Output of a DFT surrogate for known or invented materials (not first-principles results).

Calculations on amorphous Ti41Ta30Nb29 oxide with ML-r2SCAN (remark: a learned potential made the glass) yield a static dielectric constant of 24.5.
Calculations on amorphous Ga₂O₃-TeO₂-SnO₂-GeO₂ (molar ratio 34.2:24.2:22.8:18.8) with ML-r2SCAN (remark: a learned potential made the glass) yield a static dielectric constant of 12.1.
With ML-r2SCAN, we obtain for amorphous Si₀.₇Mg₀.₂Zr₀.₁O₀.₆₅N₀.₇₇ (remark: a learned potential made the glass) a static dielectric constant of 9.5.
With ML-r2SCAN, we obtain for a-Y$_{0.55}$Zr$_{0.45}$O$_{1.526}$N$_{0.133}$ (remark: a learned potential made the glass) a static dielectric constant of 21.5.
Calculations on amorphous As50Ge25Se25 with ML-r2SCAN (remark: a learned potential made the glass) yield a static dielectric constant of 15.3.
Calculations on amorphous Al₂O₃-TiO₂-Lu₂O₃ (molar ratio 46.3:50.7:3) with ML-r2SCAN (remark: a learned potential made the glass) yield a static dielectric constant of 14.2.
With ML-r2SCAN, we obtain for amorphous Si₀.₆₂B₀.₁₉Al₀.₁₉O₁.₂₁N₀.₄ (remark: a learned potential made the glass) a static dielectric constant of 5.27.
Calculations on amorphous GeO₂/SnO₂-doped Bi₂O₃ (9.3 mol% GeO₂ and 5.6 mol% SnO₂) with ML-r2SCAN (remark: a learned potential made the glass) yield a static dielectric constant of 24.9.